Estimated by a model fitted to DFT

SiC (110) [F4̄3m] covered by tetragonal MoSi₂ (101) | ML-r2SCAN+rVV10 (remark: this method failed a lab check: work of separation) | W_sep: 3.8 J/m^2
monoclinic Ta₂O₅ (100) covered by L12 CuAu₃ (111) | ML-r2SCAN+rVV10 (remark: this method failed a lab check: work of separation) | W_sep: 0.85 J/m^2
hexagonal Zr₃Al₃C₅ (0001) covered by cubic ZrMo₂ (111) | ML-r2SCAN+rVV10 | W_sep: 3.19 J/m^2
Ti(0001) on ZnTiO3(0001) (ilmenite structure) | ML-r2SCAN+rVV10 (remark: this method failed a lab check: a work of adhesion's change between two substrates) | W_sep: 2.41 J/m^2
cubic YZn (110) covered by cubic ZrB₁₂ (100) | ML-r2SCAN+rVV10 | W_sep: 3.57 J/m^2
hexagonal HfB₂ (101̄1) covered by orthorhombic Ti₃B₄ (001) | ML-r2SCAN+rVV10 | W_sep: 3.48 J/m^2
orthorhombic Ca₂Sn (001) covered by cubic LaZn (110) | ML-r2SCAN+rVV10 (remark: this method failed a lab check: work of separation) | W_sep: 1.18 J/m^2
orthorhombic Fe₃Al₂Si₄ (001) covered by hexagonal Hf (0001) | ML-r2SCAN+rVV10 | W_sep: 4.24 J/m^2
cubic Mo₃Ga (100) covered by cubic TiN (100) | ML-r2SCAN+rVV10 | W_sep: 2.72 J/m^2
rhombohedral NdAlO₃ (011̄2) covered by cubic Rb₂S (110) | ML-r2SCAN+rVV10 | W_sep: 1.03 J/m^2
Pm-3m LaPb3(110) on P4/nmm PrOI(001) | ML-r2SCAN+rVV10 (remark: this method failed a lab check: work of separation) | W_sep: 0.32 J/m^2
R-3m Ca2Pt3O8(0001) on R-3m B6P(0001) | ML-r2SCAN+rVV10 | W_sep: 4.54 J/m^2
cubic V₃Si (100) covered by C15 ZrW₂ (100) | ML-r2SCAN+rVV10 | W_sep: 5.37 J/m^2
trigonal BaMg₂As₂ (101̄1) covered by tetragonal ZrS (001) | ML-r2SCAN+rVV10 (remark: this method failed a lab check: work of separation) | W_sep: 0.47 J/m^2
Pnnm CrB4(001) on C2/c SrGa4O7(100) | ML-r2SCAN+rVV10 (remark: this method failed a lab check: work of separation) | W_sep: 2.52 J/m^2
R3c Ag3AsS3(11-20) on I4/mmm Ca4As2O(101) | ML-r2SCAN+rVV10 | W_sep: 1.26 J/m^2